a-Ta₀.₄₂Ti₀.₄Si₀.₁₈O₂.₂₁
functional: ML-r2SCAN
remark: a learned potential made the glass
estimated band gap including tail states: 3.19 eV

Sb (space group R-3m), dilute Al solute
functional: ML-r2SCAN+rVV10
ΔH_sol (elemental solute reference): 0.34 eV

Fe₃Co₃Ga₂ (space group P4̄m2, #115)
functional: ML-PBEsol
electron-phonon resistivity at 300 K: 9.2 μΩ-cm

AgTi4S8 (space group R-3m)
functional: ML-r2SCAN
ω_p: 2.12 eV

Mg₂Be₃Zn₃Te₈ (space group I4cm, #108)
functional: ML-r2SCAN
bulk modulus B_0: 46.6 GPa

Ba₄MnFeWSbO₁₂(001) (space group P4₂mc, #105)
functional: an ML model of the study of adsorption in HSE06 (starting from r2SCAN's structures)
E_ads of OH (HSE06): -0.21 eV

Hf3Si on amorphous Al2O3
functional: ML-r2SCAN
remark: a learned potential made the glass; this method failed a lab check
metal gate effective work function: 3.69 eV

EuSe(100) (space group Fm3̄m, #225)
functional: ML-RPBE
RPBE-calculated adsorption energy E_ads for OH: -0.40 eV